Estimates, from a fitted model

For each compound: ML-estimated band gap [eV]; ML-estimated heat of formation [eV/atom]
HgGaAlTe4 is 1.5 -0.45
Bi1 K1 S6 Sn2 (No. 4) is 1.7 -0.64
Tl₂GeTe₁.₈S₁.₂ is 0.9 -0.31
AsSnZn is 0.46 -0.13
Al1 Cu3 Te3 is 1.3 -0.35
Mg₀.₀₂Zn₀.₉₈Se is 2.7 -0.87
Cd0.65Hg0.35Se is 0.8 -0.54
K2 O11 Ta4 is 3.9 -2.98
Ca3 F2 Fe2 O5 is 2.4 -2.88
F13 La1 Mg2 Sn1 Tl2 is 5.6 -3.22
Cs1 Ho1 Se2 is 3.0 -1.99
Rh₀.₆₇Se₁.₈O₀.₂ is 0.72 -0.49
Cr2 Pd1 S4 is 0.9 -0.77
Zn₁.₀₉Fe₁.₉₁O₄ is 1.9 -1.76
Co₀.₇₅Ni₀.₂₅P₂ is 0.22 -0.48
Be2 F2 Fe1 K1 O3 is 2.9 -2.70
Rb₂SnBr₅.₆₆I₀.₃₄ is 2.5 -1.41
Sn₀.₉₉Na₀.₀₁O₂ (No. 164) is 3.8 -1.97
Yb₀.₉₈Nd₀.₀₂CrO₃ is 2.4 -3.09
AgRhBr6 is 0.9 -0.48
ZnO₀.₅₈S₀.₄₂ is 2.9 -1.46
Ho1.94Y0.06O3 is 5.4 -3.91
DyZnAgTe3 is 1.1 -0.85
Na2Cd3(GeS4)2 is 2.9 -0.82